Estimated by a model fitted to DFT

* Fm3̄m Pt(100) on a Cmcm YSi(111) substrate: ML-predicted r2SCAN+rVV10 work of separation W_sep 4.61 J m-2
* Fm3̄m Co₂MnGe(110) on a R3̄c IrF₃(101̄4) substrate: ML-predicted r2SCAN+rVV10 (remark: this method failed a lab check: work of separation) work of separation W_sep 2.92 J m-2
* P6₃/mmc Ti(101̄1) on a R3̄m GeSb₂Te₄(0001) substrate: ML-predicted r2SCAN+rVV10 (remark: this method failed a lab check: work of separation) work of separation W_sep 2.39 J m-2
* P6₃/mcm Nb₅N₆(0001) on a Fdd2 Ag₂O₃(010) substrate: ML-predicted r2SCAN+rVV10 (remark: this method failed a lab check: work of separation) work of separation W_sep 5.84 J m-2
* I4/mmm La₂BiO₂(101) on a P3̄m1 ThCu₂P₂(101̄1) substrate: ML-predicted r2SCAN+rVV10 (remark: this method failed a lab check: work of separation) work of separation W_sep 1.56 J m-2
* P6₃/mmc Nb₂GaC(0001) on a R3m KBrO₃(112̄0) substrate: ML-predicted r2SCAN+rVV10 (remark: this method failed a lab check: work of separation) work of separation W_sep 7.14 J m-2
* Fm3̄m NaI(100) on a F4̄3m CdTe(110) substrate: ML-predicted r2SCAN+rVV10 work of separation W_sep 0.25 J m-2
* Cmcm Sr₂Ta₂O₇(010) on a P4̄m2 InGaP₂(100) [zincblende (110)] substrate: ML-predicted r2SCAN+rVV10 work of separation W_sep 0.87 J m-2